Approximate values from a learned model for real and hypothetical materials.

Calculations on BiGaO₅Si in Pbam, no. 55 with ML-r²SCAN+U yield a mean electron effective mass of 0.71 electron masses. Calculations on BaGe₃Ni in I4mm, no. 107 with ML-r²SCAN yield a resistivity at 300 K of 22.3 μΩ cm. With ML-HSE06 on a learned potential's paths, we obtain for migration of the calcium vacancy in Be₁₆Ca₅N₁₄ in R3, no. 146 (ion charge: 2, path: the easiest) a migration barrier of 1.45 eV. With ML-r²SCAN+rVV10 with HSE06 band edges, we obtain for Pm3̄n Nb₃Sn (110) deposited on R3̄ La₄Ti₃O₁₂ (0001) (remark: this method failed a lab check) an electron barrier of 0.40 eV. Calculations on non-crystalline AsS₄ with ML-r²SCAN (remark: a learned potential made the glass) yield a static dielectric constant of 6.19. With ML-r²SCAN, we obtain for AlAuO₂ in R3̄m, no. 166 (temperature: 300) a mean lattice thermal conductivity with one isotope of each element at 300 K by the Boltzmann equation in r2SCAN of 41 W/(m K). With ML-r²SCAN+U, we obtain for KCr5O8 in Fddd an estimated band gap of 2.63 eV. With ML-r²SCAN with HSE06's shift, we obtain for amorphous As38Ge39S23 (remark: a learned potential made the glass; this method failed a lab check) an estimated Tauc gap of 0.69 eV. Calculations on non-crystalline HfCH (atomic ratio Hf:C:H = 5:53:42, 1.590 g/cm3) with ML-r²SCAN+rVV10 (remark: a learned potential made the glass) yield a Young's modulus of 68 GPa. With ML-r²SCAN+rVV10 on a learned potential's paths, we obtain for migration of the zinc vacancy in Cu₂S₃Zn in Fmmm, no. 69 (ion charge: 2, path: the easiest) a migration barrier of 0.79 eV. With ML-r²SCAN, we obtain for the O₉Ta₂Ti₂(031) surface in Pmmn, no. 59 an ionization potential of 7.28 eV. Calculations on BaS₂Sn in Cm, no. 8 with ML-HSE yield an electronic permittivity of 7.81. With ML-r²SCAN+rVV10, we obtain for Rb2USbBr8O2 in P-1 a mean electron effective mass of 7.4 electron masses. With ML-HSE06 + spin-orbit coupling, we obtain for Al0.0625Ga0.9375As/Hg0.3125Zn0.6875Se on ZnS0.8125Te0.1875(001) (remark: this method failed a lab check) a hole barrier from the first layer into the second of 0.47 eV. With ML-HSE, we obtain for an oxygen vacancy (V_O) in C₂CaO₆Ra in P321, no. 150 (remark: further charges may be stable) a transition level above valence band (+1/0) of 2.42 eV. With ML-r²SCAN, we obtain for Cs₃Mo₃₀S₄₀Sb₂ in Cmme, no. 67 a shear modulus of 16.3 GPa. Calculations on a dilute Fe dopant in Ir in Fm3̄m, no. 225 with ML-r²SCAN yield a heat of solution from its element of -0.38 eV. Calculations on Pm3̄m YPt₃ (100) deposited on Pnma LaFeO₃ (100) with ML-r²SCAN+rVV10 with HSE06 band edges (remark: this method failed a lab check) yield an electron barrier of 1.38 eV. Calculations on VNi2Ga on Ge(110) with ML-r²SCAN with HSE06 band edges (remark: this method failed a lab check) yield an electron barrier of 0.45 eV. With ML-r²SCAN, we obtain for Au₂Pd₆Zr in P4₂/mnm, no. 136 a plasma frequency of 3.96 eV. With an ML model of the study of a defect (r²SCAN+rVV10, against HSE06's band edges), we obtain for interstitial hydrogen (Hᵢ) in ordered In₀.₂₅Al₀.₇₅Sb in Pmm2, no. 25 (remark: further charges may be stable) a defect's formation energy in mid-gap, under the growth that favours it of 1.52 eV. With ML-r²SCAN+rVV10 with HSE06 band edges, we obtain for Pm3̄m TiRe (110) deposited on P6₃mc InN (0001)A (remark: this method failed a lab check) an electron barrier of -0.63 eV. With ML-r²SCAN with HSE06's shift, we obtain for amorphous Si92N8 oxynitride with 39% N (remark: a learned potential made the glass; this method failed a lab check) an estimated Tauc gap of 5.19 eV. Calculations on non-crystalline NiSiN (atomic ratio Ni:Si:N = 32:14:54, 2.755 g/cm3) with ML-r²SCAN+rVV10 (remark: a learned potential made the glass) yield a Young's modulus of 193 GPa.